Estimates for ideal, clean interfaces

film of W2B(211) on Bi2GeO5(110)
functional: surrogate r²SCAN+rVV10
remark: this method failed a lab check: work of separation
work of separation: 2.05 J/m2

film of WSi2(110) on Au(110)
functional: surrogate r²SCAN+rVV10
work of separation: 2.71 J/m2